Machine-learning estimates, not calculations

[ML-estimated r2SCAN+rVV10] orthorhombic Y3Ge5(011) on a cubic YPd3(100) substrate: work of interfacial separation = 3.27 J m⁻²
[ML-estimated r2SCAN+rVV10] cubic YPd3(110) on a tetragonal Pr2O2Te(103) substrate (remark: this method failed a lab check: work of separation): work of interfacial separation = 1.74 J m⁻²